{"compound": "AlAs0.4375Sb0.5625/AlAs0.0625Sb0.9375 on InAs(001)", "method": "ML-HSE06 + SOC", "remark": "this method failed a lab check", "valence band discontinuity ΔEv (positive if higher in AlAs0.4375Sb0.5625) [eV]": -0.2}
{"compound": "SrInP", "space_group": "#129", "method": "ML-hybrid DFT (HSE06)", "estimated band gap Eg [eV]": 0.0}
{"compound": "Rh alloyed with Zr (T = 850 K)", "method": "ML-DFT (r2SCAN)", "GB segregation free energy [eV]": -0.5}
{"compound": "Ba3TaGa3SiGeO14", "space_group": "#11", "method": "ML-r2SCANh", "ε(0)": 12}
{"compound": "HfBaAl2", "space_group": "#123", "method": "ML-DFT (PBEsol)", "estimated band gap Eg [eV]": 0.0}
{"compound": "a-Hf0.77Zr0.12Lu0.05Si0.06O1.97", "method": "ML-r2SCAN+rVV10", "remark": "a learned potential made the glass", "density [g/cm³]": 8.6}
{"compound": "NdYTe3O12", "space_group": "#6", "method": "ML-DFT (r2SCAN)", "remark": "without LO-TO splitting", "highest optical phonon frequency at Γ [cm-1]": 839}
{"compound": "Sc2ReOs5B2", "space_group": "#127", "method": "ML-DFT (r2SCAN)", "modulus of rigidity (G) [GPa]": 150}
{"compound": "a-Ge0.44Si0.17Se0.09S0.3", "method": "ML-r2SCAN+D3", "remark": "a learned potential made the glass", "E_form [eV/atom]": -0.1}
{"compound": "SrGaIO6", "space_group": "C2", "method": "ML-DFT (r2SCAN)", "formation energy per atom [eV/atom]": -1.6}
{"compound": "GaSb/In0.8125Al0.1875P, strained to GaAs (001)", "method": "ML-HSE06 + SOC", "remark": "this method failed a lab check", "valence band discontinuity ΔEv (positive if higher in GaSb) [eV]": 1.6}
{"compound": "baddeleyite-structured ZrO2(001) covered by TiN(001)", "method": "ML-r2SCAN+rVV10", "remark": "this method failed a lab check", "work of separation [J/m2]": 1.4}
{"compound": "La3AuS6", "space_group": "P-1", "method": "ML-r2SCAN+rVV10", "incompressibility [GPa]": 63}
{"compound": "ordered CdTe0.8Se0.2", "space_group": "#82", "system": "neutral V_Se, Se-rich", "method": "ML-r2SCAN+rVV10", "ΔEf [eV]": 3.0}
{"compound": "Sc6NiSb2", "space_group": "P-62m", "method": "ML-DFT (r2SCAN)", "formation energy per atom [eV/atom]": -0.7}
{"compound": "Zr", "space_group": "#191", "system": "isolated Bi impurity", "method": "ML-DFT (r2SCAN)", "dissolution energy from the elemental solute [eV]": -0.9}
{"compound": "Y6Ti3Os2O18", "space_group": "#216", "method": "ML-r2SCAN+U and HSE06", "ε(0)": 28}
{"compound": "Ni2Pt3Ag", "space_group": "#123", "method": "ML-DFT (r2SCAN)", "room-temperature resistivity [μΩ-cm]": 6}
{"compound": "amorphous gallium magnesium oxynitride (Mg/(Ga+Mg) = 0.43, N/(N+O) = 0.09)", "method": "ML-DFT (r2SCAN)", "remark": "a learned potential made the glass", "E_form [eV/atom]": -2.3}
{"compound": "Ca6AlZn2NiPt2", "space_group": "#160", "method": "ML-r2SCAN+rVV10", "Drude plasma frequency [eV]": 3.2}
{"compound": "Ta7P3Pt2O29", "space_group": "#107", "method": "ML-r2SCAN+rVV10", "modulus of rigidity (G) [GPa]": 82}
{"compound": "VSi2(11−21) covered by Re(0001)", "method": "ML-r2SCAN+rVV10", "remark": "this method failed a lab check", "work of separation [J/m2]": 4.6}
{"compound": "CaSi4O9", "space_group": "P321", "method": "ML-DFT (r2SCAN)", "orientation-averaged linear expansion coefficient α(300 K) [ppm/K]": 5}
{"compound": "BeAl4Co8Si4", "space_group": "#15", "method": "ML-DFT (r2SCAN)", "modulus of rigidity (G) [GPa]": 126}